{"formula": "AuCu3/H-terminated diamond (111) Schottky junction", "xc": "ML-r²SCAN with HSE06 band edges", "remark": "this method failed a lab check", "Schottky barrier Φn [eV]": 4.8}
{"formula": "HfMo2/c-BN (001) Schottky junction", "xc": "ML-r²SCAN with HSE06 band edges", "remark": "this method failed a lab check", "Schottky barrier Φn [eV]": 3.4}
{"formula": "Os/InGaAs2 (001) Schottky junction", "xc": "ML-r²SCAN with HSE06 band edges", "remark": "this method failed a lab check", "Schottky barrier Φn [eV]": -0.1}
{"formula": "Pt2Ga3/β-Ga2O3 (-201) Schottky junction", "xc": "ML-r²SCAN with HSE06 band edges", "remark": "this method failed a lab check", "Schottky barrier Φn [eV]": 0.6}
{"formula": "VB2/Si (110) Schottky junction, with Ag segregated at the interface", "xc": "ML-r²SCAN with HSE06 band edges", "remark": "this method failed a lab check", "Schottky barrier Φn [eV]": 0.5}
{"formula": "Ta2Si/diamond (110) Schottky junction", "xc": "ML-r²SCAN with HSE06 band edges", "remark": "this method failed a lab check", "Schottky barrier Φn [eV]": 4.4}
{"formula": "V3Si/AlN (0001) Schottky junction", "xc": "ML-r²SCAN with HSE06 band edges", "remark": "this method failed a lab check", "Schottky barrier Φn [eV]": 2.2}
{"formula": "Zr3Si2 on AlAs(110)", "xc": "ML-r²SCAN with HSE06 band edges", "remark": "this method failed a lab check", "Schottky barrier Φn [eV]": 0.7}
{"formula": "YS on diamond(111)", "xc": "ML-r²SCAN with HSE06 band edges", "remark": "this method failed a lab check", "Schottky barrier Φn [eV]": 4.2}
{"formula": "WB/GaP (001) Schottky junction", "xc": "ML-r²SCAN with HSE06 band edges", "remark": "this method failed a lab check", "Schottky barrier Φn [eV]": 1.2}
{"formula": "PdSn3/H-terminated diamond (110) Schottky junction", "xc": "ML-r²SCAN with HSE06 band edges", "remark": "this method failed a lab check", "Schottky barrier Φn [eV]": 4.9}
{"formula": "CoGa3/c-BN (001) Schottky junction", "xc": "ML-r²SCAN with HSE06 band edges", "remark": "this method failed a lab check", "Schottky barrier Φn [eV]": 3.2}
{"formula": "NbIr on O-terminated diamond(110)", "xc": "ML-r²SCAN with HSE06 band edges", "remark": "this method failed a lab check", "Schottky barrier Φn [eV]": 3.4}
{"formula": "Pt7Cu/GaN (000-1) Schottky junction", "xc": "ML-r²SCAN with HSE06 band edges", "remark": "this method failed a lab check", "Schottky barrier Φn [eV]": 1.2}
{"formula": "Y2In/β-Ga2O3 (001) Schottky junction", "xc": "ML-r²SCAN with HSE06 band edges", "remark": "this method failed a lab check", "Schottky barrier Φn [eV]": -0.1}
{"formula": "Be4B/diamond (001) Schottky junction", "xc": "ML-r²SCAN with HSE06 band edges", "remark": "this method failed a lab check", "Schottky barrier Φn [eV]": 4.5}